Approximate values from a learned model for materials that may not exist.

CaGa₂Se₄O₁₂ (P1̄, No. 2) was studied in ML-r2SCAN, where its average electron effective mass equals 2.66 m0.
Within ML-r²SCAN+rVV10 with HSE06 band edges, Re(101̄0)/WSe₂ monolayer (remark: this method failed a lab check) is found to have a φBn of 0.75 eV.